Estimated by a model fitted to DFT

ZrIr₃(111)/Li₃Sb(111) interface by surrogate r2SCAN+rVV10 (remark: this method failed a lab check: work of separation) → work of separation 1.79 J/m²
MnAl(201)/TbZn(110) interface by surrogate r2SCAN+rVV10 → work of separation 2.69 J/m²
TiAl(101) on a PtCoO₂(112̄0) substrate by surrogate r2SCAN+rVV10 (remark: this method has passed no lab check, and failed one on pairs that react) → work of separation 4.02 J/m²
R-3m Ti8C5(0001) on Im-3m Na(110) by surrogate r2SCAN+rVV10 → work of separation 1.34 J/m²
Y(0001) on a NaCl(001) substrate by surrogate r2SCAN+rVV10 (remark: this method failed a lab check: a work of adhesion's change between two substrates) → work of separation 0.43 J/m²
K(110) on a LaPO₄(001) substrate by surrogate r2SCAN+rVV10 (remark: this method failed a lab check: a work of adhesion's change between two substrates) → work of separation 0.61 J/m²
Pm-3m CuAu3(111) on Fm-3m YH2(111) by surrogate r2SCAN+rVV10 → work of separation 2.13 J/m²
HfMo₂(110)/Cr₂AlC(0001) interface by surrogate r2SCAN+rVV10 → work of separation 4.95 J/m²
CaBr₂(010)/BaCl₂(100) interface by surrogate r2SCAN+rVV10 → work of separation 0.51 J/m²
P63/mmc Cr2AlC(10-10) on P63/mmc PtSn(10-11) by surrogate r2SCAN+rVV10 → work of separation 2.16 J/m²
Pm-3m HoRh(110) on P63/m LaBr3(10-10) by surrogate r2SCAN+rVV10 (remark: this method failed a lab check: work of separation) → work of separation 0.71 J/m²
CrB(111)/BaAgSb(101̄0) interface by surrogate r2SCAN+rVV10 (remark: this method failed a lab check: work of separation) → work of separation 1.39 J/m²